Machine-learning estimates for possibly hypothetical materials (not first-principles results):

tetragonal Pd3Sb (space group I4/mmm, No. 139); ML-r2SCAN, quasi-harmonic to first order; mean linear thermal expansion coefficient at room temperature from r2SCAN: 15.2 ×10⁻⁶ K⁻¹
hexagonal WTa5 (space group P6322, No. 182), V_Ta^{0} center, tantalum chemical potential at its upper limit; ML-DFT (r2SCAN); defect formation energy: 3.59 eV
trigonal Gd2YO3BrF2 (space group P-3m1, No. 164); ML-DFT (r2SCAN); hole effective mass: 1.85 m0
monoclinic Na2Mn2GaTe5 (space group C2, No. 5); ML-hybrid DFT (HSE06); predicted energy gap: 0.00 eV